Surrogate-model predictions

## polar orthorhombic HfO2, Sr on the Hf sublattice with a single Be atom replacing Hf as its nearest neighbour
estimated HSE06 results
complex binding energy with E_F at the host's own trapped hole's level: 0.85 eV

## HfZrO4 (Pc), single Ge atom replacing Hf next to a single Te atom replacing O, an ordered alloy
surrogate HSE06 results
binding energy at E_F = the host's own trapped hole's level: 1.37 eV

## CuAu-type InGaAs2, Nb_Ga substitutional defect with the V_In defect as its nearest neighbour, an ordered alloy
estimated HSE06 results
binding energy (positive if they attract) (Fermi level at the conduction band's bottom): 0.8 eV

## α-Al2O3, one N atom in an interstitial position as a nearest neighbour of substitutional Ga on the Al site
ML-HSE06 results
charge-conserving binding energy for Ga_Al(-2) + N_i(-1) → Ga_Al–N_i(-3): -0.31 eV

## monoclinic ZrO2, Sc on the Zr site paired with a Zr vacancy
ML-HSE06 results
binding energy of the -3 complex: -0.06 eV

## diamond-cubic Ge (Fd-3m), Be on Ge's site next to interstitial Ni
ML-estimated HSE06 results
complex binding energy for total charge 0: 0.76 eV

## 4H-SiC, nearest-neighbor pair of Sr substituting for Si and B in place of one Si atom
estimated HSE06 results
binding energy (positive if they attract) (B_Si(-1) + Sr_Si(0) → B_Si–Sr_Si(-1)): 1.04 eV

## wurtzite GaN (P63mc), nearest-neighbor pair of a Mg_Ga substitution and Hf replacing a Ga atom
surrogate HSE06 results
binding energy evaluated at the conduction band's bottom: 0.54 eV

## hexagonal La2O3, C-on-La substitution as a nearest neighbour of the V_O defect
ML-HSE06 results
binding energy (positive if they attract) (C_La(+1) + v_O(+2) → C_La–v_O(+3)): 0.64 eV

## anatase TiO2, one Mg atom in place of a host Ti atom immediately neighbouring Be on the Ti sublattice
ML-estimated HSE06 results
binding energy in the neutral charge state: 1.1 eV

## c-Si, substitutional phosphorus on the silicon sublattice paired with interstitial chromium
ML-HSE06 results
binding energy (positive if they attract) (Fermi level at the conduction band's bottom): 0.16 eV

## wurtzite BeO (P63mc), copper substituting for beryllium beside substitutional carbon on the oxygen sublattice
estimated HSE06 results
binding energy, neutral complex from neutral partners: 1.86 eV

## 2H-WS2 (P63/mmc), nearest-neighbour configuration of a vacancy on the W sublattice and Zr occupying one W site
ML-predicted HSE06 results
binding energy (positive if they attract) (Fermi level at the conduction band's bottom): -0.73 eV

## wurtzite AlN, Sc at a site normally held by Al adjacent to a single Mn atom replacing Al
surrogate HSE06 results
stabilization energy of the pair in Mn_Al(+1) + Sc_Al(0) → Mn_Al–Sc_Al(+1): 0.1 eV

## zinc-blende AlAs (F-43m), first-neighbour pair formed by Cl at an interstitial site and substitutional Sr on the Al site
ML-estimated HSE06 results
binding energy (Fermi level at mid-gap): 0.87 eV

## β-Ga2O3, nearest-neighbor pair of a Co_i interstitial and a Ge_Ga substitution
ML-HSE06 results
binding energy in the neutral charge state: -0.2 eV

## zinc-blende CdTe (F-43m), C_Cd-N_Te pair
estimated HSE06 results
reaction energy gain for C_Cd(+2) + N_Te(-1) → C_Cd–N_Te(+1): 0.84 eV

## rhombohedral LaAlO3 (R-3c), Sb_Al-Si_Al complex
ML-estimated HSE06 results
binding energy with pair and constituents neutral: 0.16 eV

## β-Si3N4, Y_Si-Si_i pair
surrogate HSE06 results
charge-neutral pair binding energy: 3.83 eV

## zinc-blende GaAs, P on Ga's site next to Y on Ga's site
ML-HSE06 results
binding energy for E_F pinned at mid-gap: 0.19 eV

## rutile SnO2 (P42/mnm), In_Sn-Cl_i pair
surrogate HSE06 results
binding energy when E_F lies at the conduction band's bottom: 0.76 eV

## bixbyite In2O3 (Ia-3), nearest-neighbour pair of an extra N atom between lattice sites and the Ge-on-In substitution
ML-HSE06 results
binding energy for all-neutral constituents: 1.25 eV

## ceria (CeO2) (Fm-3m), titanium in place of one cerium atom paired with an iron interstitial
surrogate HSE06 results
binding energy for Ti_Ce(-1) + Fe_i(0) → Ti_Ce–Fe_i(-1): 0.91 eV

## zinc-blende InP, Cu_i-Na_i complex
ML-estimated HSE06 results
neutral-state association energy: -0.19 eV